This document contains no calculations or measurements, only machine-learned estimates of what each named method would give. Some random noise has been added.

In this work, the interfacial work of separation for Cu(001) deposited over 1.9 B atoms per square nanometre on N-terminated tungsten carbide-type TaN(0001) (remark: not checked against measurements) at the ML-predicted r2SCAN level is 1.90 J/m2.
The ML-predicted HSE06 prediction for the total cluster binding energy of a dopant-vacancy complex of composition Be3GaV in diamond cubic silicon (Fd-3m) (remark: all defects neutral) is 5.67 eV.
Method: ML-predicted r2SCAN; property: interfacial segregation energy (energy at the preferred interface site, taking the semiconductor interior as zero); structure: Ni at an interstitial site at the SiGe(110) face beneath a layer of Na (bcc) (remark: an idealized interface); value: -0.7 eV.
What does ML-predicted r2SCAN+rVV10 give for the film-substrate work of separation (including relaxation, with the impurity remaining on the surface where it is more stable) of Zn(0001) on V-terminated V3Si(111) with Ti at a coverage of 1/3 ML between them (remark: this method has passed no lab check, and failed one on pairs that react)? 3.11 J/m2.
The value we adopt for the ML-predicted HSE06 association energy for neutral defects (> 0 is attractive) of a gallium substitutional complexed with an aluminum substitutional (Ga_Si–Al_Si) in Si is about 0.7 eV.
Evaluating the segregation energy (minimum dopant energy over interface sites minus its energy within the semiconductor) for the Nb interstitial at the interface of Y (hcp) on Si(111) (remark: an idealized interface) with ML-predicted r2SCAN gives -1.4 eV.
System: the Cu(111)-on-Hf-terminated HfB2(0001) interface carrying Cl at a dose of 7.8e14 cm^-2 (remark: this method has passed no lab check, and failed one on pairs that react); functional: ML-predicted r2SCAN+rVV10; work of separation: 0.5 J/m2.
When one Pt atom in an interstitial position attached to the vacancy-centred In3V cluster in diamond-cubic germanium is treated with ML-predicted HSE06, the capture energy (drop in energy on adding one neutral interstitial to the neutral cluster) is about 2.26 eV.
The ML-predicted HSE06 result for the interstitial-to-cluster binding energy of Cl at an interstitial site attached to a vacant site bordered by four Te in substitutional positions in diamond-cubic Ge (Fd-3m) (remark: all defects neutral) is 0.7 eV.
For a single Ru interstitial at the Ni3Ge (Cu3Au type)/Si(111) interface (remark: an idealized interface), the ML-predicted r2SCAN minimum segregation energy (interface minus semiconductor interior, at the most favourable site) is about -1.71 eV.
For reference, the ML-predicted r2SCAN separation energy per unit area (after relaxation, impurity kept on the side that minimizes the energy) for Pb(001) on B-terminated NbB2(0001) with 6.0 atoms of Mg per square nanometre trapped beneath the film (remark: not checked against measurements) is 0.89 J/m2.
Within ML-predicted r2SCAN, the bulk-to-interface transfer energy (dopant energy at the best interface site minus that in the semiconductor) for interstitial Au at an interface site in the Zr5Ge3/Si(110) stack (remark: an idealized interface) comes to about -3.06 eV.
In the ML-predicted HSE06 description of Re on Ge's site next to Ta on Si's site in zinc-blende SiGe (F-43m, an ordered alloy), the binding energy (positive if they attract) (between neutral defects) is 2.5 eV.
